# Properties predicted by machine learning for materials that may not exist

formula & symmetry & system & method & remark & result \\
\hline
Ca3MgO4 & Fmmm & - & ML-r²SCAN & - & formation energy per atom -3.07 eV atom⁻¹ \\
cubic Rb$_{2}$AgAsI$_{6}$ & No. 225 & - & ML-r²SCAN+rVV10 & - & average electron effective mass 0.190 m_0 \\
Mo$_{3}$Si deposited on AlN(000-1) & - & - & ML-r²SCAN & - & interface energy 2.62 J m-2 \\
In$_{0.5}$Al$_{0.1875}$Ga$_{0.3125}$As/Hg$_{x}$Mg$_{1-x}$Se (x = 0.25) heterojunction (substrate: Hg$_{0.25}$Mg$_{0.75}$Se(001)) & - & - & ML-HSE06 + spin-orbit coupling & this method failed a lab check & CBO (Hg$_{0.25}$Mg$_{0.75}$Se relative to In$_{0.5}$Al$_{0.1875}$Ga$_{0.3125}$As) 0.21 eV \\
GaAs$_{1-x}$P$_{x}$ (x = 0.25)/Al$_{0.375}$Ga$_{0.625}$As$_{0.875}$P$_{0.125}$ heterojunction (substrate: MgS$_{0.6875}$Se$_{0.3125}$(110)) & - & - & ML-HSE06 + spin-orbit coupling & this method failed a lab check & VBO (GaAs$_{0.75}$P$_{0.25}$ relative to Al$_{0.375}$Ga$_{0.625}$As$_{0.875}$P$_{0.125}$) 0.19 eV \\
orthorhombic BiRhSe$_{3}$ & No. 62 & Rh self-interstitial (Rh$_{i}$), optimal growth conditions for forming the defect & ML-r²SCAN with HSE06 band edges & further charges may be stable & ΔH$_{f}$ (E$_{F}$ = E$_{VBM}$ + E$_{g}$/2) 1.68 eV \\
tetragonal Ta$_{5}$Ga$_{3}$ & No. 140 & neutral Ga vacancy (VGa), Ga-rich & ML-r²SCAN & - & formation energy E$_{f}$ 2.95 eV \\
orthorhombic Ca$_{5}$Sb$_{2}$Te$_{2}$(100) surface & No. 64 & - & ML-r²SCAN & - & r²SCAN adsorption energy of H 0.13 eV \\